formula	space group	method	result
Th3P2As2	R-3m, #166	ML-r²SCAN, quasi-harmonic to first order	mean linear thermal expansion coefficient at 300 K from r2SCAN 7.7 ppm/K
AgBe2GaSe4	I-42m, #121	ML-r²SCAN, quasi-harmonic to first order	mean linear thermal expansion coefficient at 300 K from r2SCAN 8.6 ppm/K
SrAgZnSn2	I-4m2, #119	ML-DFT-r2SCAN	αV/3 at 300 K 18.3 ppm/K
LaMgRhSi2	I-4m2, #119	ML-r²SCAN, quasi-harmonic to first order	mean linear thermal expansion coefficient at 300 K from r2SCAN 11.0 ppm/K